GaN/In0.0625Al0.9375N on GaN(10−10) was studied in ML-HSE06 with spin–orbit coupling (remark: this method failed a lab check), where its electron barrier from the first layer into the second equals 0.8 eV.

ScRh5 (I4mm) was studied in ML-r2SCAN, where its formation energy equals -0.4 eV per atom.